Estimated by a model fitted to DFT

baddeleyite (ZrO2), Cl atom occupying an O site beside Be substituting for Zr by ML-estimated HSE06 (remark: shallow levels aren't counted) -> transition level above valence band (+1/-1) 1.32 eV